Output of a DFT surrogate

TiN(001) on top of BaO(001) was studied in ML-r²SCAN+rVV10 with HSE06 band edges, where its n-SBH equals 0.32 eV.